Rough figures, taken from calculations and perturbed at random

Task: estimate the approximate HSE06 result for a nearest-neighbor pair of a vacancy on the oxygen site and sulfur in place of one oxygen atom in baddeleyite-type HfO2 (remark: a level of S_O–v_O may be missing).
Answer: ε(+1/0) − E_V 4.39 eV